Surrogate-model predictions for real and hypothetical materials

With ML-r2SCAN, we obtain for Mg3ScGaSb3Rh8 [P4/mmm] an ε$_{2}$^inter(1 eV) of 26.2.

With ML-r2SCAN, we obtain for Ag$_{4}$Cu$_{2}$Y$_{3}$ [C2/m, no. 12] an ε$_{2}$^inter(1 eV) of 39.2.

Calculations on Au$_{8}$Sc$_{2}$Y [Immm, no. 71] with ML-r2SCAN yield an ε$_{2}$^inter(1 eV) of 33.8.

With ML-r2SCAN, we obtain for InPd$_{2}$Zn$_{5}$ [I4/mmm, no. 139] an ε$_{2}$^inter(1 eV) of 32.8.

Calculations on AsPd$_{4}$Se [C2/c, no. 15] with ML-r2SCAN yield an ε$_{2}$^inter(1 eV) of 33.5.

With ML-r2SCAN, we obtain for W$_{11}$Zn$_{5}$ [P4/mmm, no. 123] an ε$_{2}$^inter(1 eV) of 40.7.

Calculations on InMg$_{2}$N [R$\bar{3}$m, no. 166] with ML-r2SCAN yield an ε$_{2}$^inter(1 eV) of 15.5.

With ML-r2SCAN, we obtain for ScTiNb4 [P2/m] an ε$_{2}$^inter(1 eV) of 54.3.

With ML-r2SCAN, we obtain for Al$_{4}$Pt$_{2}$Zn [Cmc2$_{1}$, no. 36] an ε$_{2}$^inter(1 eV) of 36.9.

Calculations on Ca3In2SnBi6 [P-3m1] with ML-r2SCAN+rVV10 yield an ε$_{2}$^inter(1 eV) of 42.8.

With ML-r2SCAN+U, we obtain for YCu3Ni4O12 [Im-3] an ε$_{2}$^inter(1 eV) of 10.4.

Calculations on As$_{7}$GeZr$_{4}$ [Pm, no. 6] with ML-r2SCAN yield an ε$_{2}$^inter(1 eV) of 21.0.

With ML-r2SCAN, we obtain for Al$_{4}$La$_{2}$Rh$_{3}$Sc [P$\bar{4}$m2, no. 115] an ε$_{2}$^inter(1 eV) of 35.5.

Calculations on FeNi$_{3}$Rh$_{8}$V$_{9}$W$_{3}$ [P4/mmm, no. 123] with ML-r2SCAN yield an ε$_{2}$^inter(1 eV) of 55.0.

Calculations on Pt$_{6}$RhTa$_{2}$ [C2/m, no. 12] with ML-r2SCAN yield an ε$_{2}$^inter(1 eV) of 46.5.

With ML-r2SCAN, we obtain for ZrPdIn5 [P4/mmm] an ε$_{2}$^inter(1 eV) of 30.0.

Calculations on FeO$_{5}$ [Cmmm, no. 65] with ML-r2SCAN yield an ε$_{2}$^inter(1 eV) of 4.13.

With ML-r2SCAN, we obtain for Ag$_{2}$Au$_{4}$InMg$_{19}$Rh [C2, no. 5] an ε$_{2}$^inter(1 eV) of 49.2.

With ML-r2SCAN, we obtain for Al3Cu4Zn2 [P-3m1] an ε$_{2}$^inter(1 eV) of 15.0.

Calculations on La$_{9}$Mg$_{15}$Pd$_{8}$Pt$_{8}$ [R3m, no. 160] with ML-r2SCAN yield an ε$_{2}$^inter(1 eV) of 40.3.

Calculations on Cu$_{4}$Ge$_{12}$La$_{3}$V$_{9}$ [Pmma, no. 51] with ML-r2SCAN yield an ε$_{2}$^inter(1 eV) of 28.1.

Calculations on Fe3Au [Pm-3n] with ML-r2SCAN yield an ε$_{2}$^inter(1 eV) of 33.3.

With ML-r2SCAN+rVV10, we obtain for Cu$_{2}$Sr$_{6}$Zn [Fmmm, no. 69] an ε$_{2}$^inter(1 eV) of 20.5.

With ML-r2SCAN, we obtain for AlCoNi$_{2}$ [P6$_{3}$/mmc, no. 194] an ε$_{2}$^inter(1 eV) of 42.6.

Calculations on Ba$_{4}$In$_{2}$Sr [R$\bar{3}$m, no. 166] with ML-r2SCAN yield an ε$_{2}$^inter(1 eV) of 20.8.

With ML-r2SCAN, we obtain for Co$_{4}$Ni$_{3}$Pd [P4/mmm, no. 123] an ε$_{2}$^inter(1 eV) of 36.9.

Calculations on LaSrZn$_{2}$ [P4/mmm, no. 123] with ML-r2SCAN yield an ε$_{2}$^inter(1 eV) of 30.9.

Calculations on Hf$_{2}$Ni$_{2}$Zn [P4/mbm, no. 127] with ML-r2SCAN yield an ε$_{2}$^inter(1 eV) of 38.9.

Calculations on Ir$_{2}$NiZn [C2/m, no. 12] with ML-r2SCAN yield an ε$_{2}$^inter(1 eV) of 52.4.

With ML-r2SCAN, we obtain for Mg$_{2}$Pt$_{3}$Si [Cmmm, no. 65] an ε$_{2}$^inter(1 eV) of 28.8.

With ML-r2SCAN, we obtain for YPt4Ag [F-43m] an ε$_{2}$^inter(1 eV) of 39.1.

Calculations on B$_{3}$Co$_{10}$Pt$_{12}$Tb$_{3}$ [P6$_{2}$22, no. 180] with ML-r2SCAN yield an ε$_{2}$^inter(1 eV) of 45.5.